Machine-learning estimates, not calculations

Compound	Method	Work of separation [J/m²]
platinum manganese (110)/HoRh(100) interface	ML-estimated r2SCAN+rVV10	3.9
cobalt disilicide (110)/scandium monoselenide (100) interface	ML-estimated r2SCAN+rVV10	2